Machine-learning estimates, not calculations

According to ML-r2SCAN+rVV10, V (110) on top of LaOCl (001) (remark: this method failed a lab check: a work of adhesion's change between two substrates) has a W<sub>sep</sub> of 0.94 J/m2.